According to ML-r²SCAN with HSE06 band edges, CaAg on AlN(000-1) (remark: this method failed a lab check) has an electron barrier of 2.56 eV.

At the ML-r²SCAN level, a crystalline W3Ru electrode on amorphous ZrO2 (remark: a learned potential made the glass; this method failed a lab check) shows an effective work function of 4.12 eV.